Surrogate-model predictions

With ML-estimated r2SCAN+rVV10, we obtain for cubic Pt (111) on top of monoclinic Pt6Si5 (001) a work of separation W_sep of 4.09 J/m^2. Calculations on hexagonal HfB2 (11-20) on top of tetragonal Mo2B (001) with ML-estimated r2SCAN+rVV10 yield a work of separation W_sep of 4.92 J/m^2. With ML-estimated r2SCAN+rVV10, we obtain for cubic TiN (100) on top of hexagonal Na3P (0001) (remark: this method failed a lab check: work of separation) a work of separation W_sep of 0.47 J/m^2. Calculations on hexagonal PdTe (0001) on top of tetragonal HfSiS (001) with ML-estimated r2SCAN+rVV10 yield a work of separation W_sep of 0.91 J/m^2. Calculations on Os (0001) deposited on Fe2P-type Pd2Si (0001) with ML-estimated r2SCAN+rVV10 (remark: this method has passed no lab check, and failed one on pairs that react) yield a work of separation W_sep of 3.83 J/m^2. With ML-estimated r2SCAN+rVV10, we obtain for Au (111) deposited on V-terminated A15-type V3Si (111) (remark: this method has passed no lab check, and failed one on pairs that react) a work of separation W_sep of 3.42 J/m^2. Calculations on cubic ScAl3 (110) on top of rhombohedral Ba3V2O8 (0001) with ML-estimated r2SCAN+rVV10 (remark: this method failed a lab check: work of separation) yield a work of separation W_sep of 0.69 J/m^2. With ML-estimated r2SCAN+rVV10, we obtain for tetragonal PdHg (101) on top of tetragonal HfSiO4 (110) (remark: this method failed a lab check: work of separation) a work of separation W_sep of 0.51 J/m^2.